crystal, space group, case, functional, remark, result
amorphous Si75Sr17Y8 oxide, -, -, ML-DFT-r2SCAN, a learned potential made the glass, formation energy -3.06 eV/atom
C7F7BrCl2O, P21, -, ML-r²SCAN+rVV10, -, estimated band gap 3.95 eV
monoclinic RhGeCl5(1 0 -1), "P21, No. 4", -, ML-DFT-r2SCAN, -, surface energy 0.03 J/m2
tetragonal Ba2ZnN2 (barium zinc nitride), "I4/mmm, No. 139", hydrogen incorporated on the nitrogen sublattice (HN), ML-DFT-HSE06, further charges may be stable, transition level above valence band (+1/0) 1.23 eV